crystal  space group  system  functional  lattice thermal diffusivity [mm²/s]
orthorhombic Ni2ZrO4  Imma, #74  300 K  ML-r2SCAN+U  3.6
orthorhombic C8H18ClLiN2O4  Fdd2, #43  300 K  ML-r2SCAN  0.6
orthorhombic Ca5Ge2As6  Pbam, #55  300 K  ML-r2SCAN  1.3
orthorhombic TlCuHfS3  Cmcm, #63  300 K  ML-r2SCAN  0.9